Properties predicted by machine learning for possibly hypothetical materials (not first-principles results)

an ML model of the study of adsorption in HSE06+D4 (starting from r2SCAN's structures) run on intermetallic RhV8(110) (#139) finished: adsorption energy of H by HSE06+D4 = -1.27 eV
ML-RPBE run on intermetallic Fe3Ru3Pt2(001) (#10) finished: adsorption energy of H by RPBE = -0.22 eV